These calculated values have been blurred a little, so none is exact.

Here the conduction band step from the substrate to the film for Lu₂Si₂O₇(110) on top of tetragonal GeO₂(100) is given by approximate r²SCAN+rVV10 with HSE06 band edges as 3.8 eV.
For reference, the approximate r²SCAN+rVV10 with HSE06 band edges conduction band step from the substrate to the film for F-43m ZnTe(110) on Pnma GeS(100) is about 0.1 eV.
With the approximate r²SCAN+rVV10 with HSE06 band edges functional, the conduction band step from the substrate to the film for P-421m BaS3(001) on P42/mnm SnO2(100) works out to about 1.85 eV.
For a system consisting of P-4m2 Ga2AsP(001) [zincblende (100)] on Fm-3m HoN(100) (remark: 4f levels left out), the approximate r²SCAN+rVV10 with HSE06 band edges conduction band step from the substrate to the film is 1.32 eV.
For LaFeO₃(100) on top of orthorhombic BaTiO₃(010), the conduction band step from the substrate to the film expected from approximate r²SCAN+rVV10 with HSE06 band edges is about 0.7 eV.
Question: For BaMg₂As₂(0001) on top of NiF₂(100), what is the conduction band step from the substrate to the film in approximate r²SCAN+rVV10 with HSE06 band edges? Answer: about -1.3 eV.
The conduction band step from the substrate to the film for ZnCN₂(110) on top of AlInP₂(100) [zincblende (110)], according to approximate r²SCAN+rVV10 with HSE06 band edges, is 0.99 eV.
The approximate r²SCAN+rVV10 with HSE06 band edges value of the conduction band step from the substrate to the film for rhombohedral InSe(0001) on top of GeS(001) is -1.53 eV.
The approximate r²SCAN+rVV10 with HSE06 band edges data give the conduction band step from the substrate to the film for LaOCl(001) on top of PdS(001) as 2.0 eV.
